Surrogate-model predictions

Crystal  System  Method  Binding energy (positive if they attract) (Cl_C(-1) + Ti_Si(0) → Cl_C–Ti_Si(-1)) [eV]
4H-silicon carbide  defect pair of a substitutional chlorine impurity at the carbon site and a substitutional titanium impurity at the silicon site  ML-HSE  1.51